Estimates, from a fitted model

# ML-estimated hardness [gigapascals]; ML-estimated volume per atom [Å³]
Dy0.8La0.2 (P6_3/mmc) | 0.57 32.2
cerium monocarbide | 6.7 18.91
Fe2.7Co0.3N1.08 | 8 10.35
Hf0.33Nb0.67B2 | 23 9.17
Re3Li2Si4 | 11 13.67
Al5Er | 3.1 18.99
Si2DyPd3 | 6.2 16.15
Hf0.04Mo0.96 | 3.2 15.73
N7Br8 | 0.58 26.8
InTlMg2Te2Se2 | 1.4 29.4
titanium(IV) sulfite | 3.7 13.79
NdAsS4 | 2.2 24.0
ScRh3B0.7C0.3 | 9 13.40
PdSiTe | 5.4 20.6
Hf2.69Ni2Sn0.31 | 10 16.94
Cu2Ir | 3.0 12.65
GaMg2Se2S | 2.4 22.1
Ir0.81Rh0.19 | 1.8 14.01
Ni2NbAs | 5.6 13.14
Co0.7Ir0.3 | 2.2 12.15
Ta0.25W0.75MnPt2 | 5.4 14.81
Cd2H2O | 1.9 13.39
Zr3CoSnGePd6 | 6.1 16.38
TlPt2 | 3.2 17.59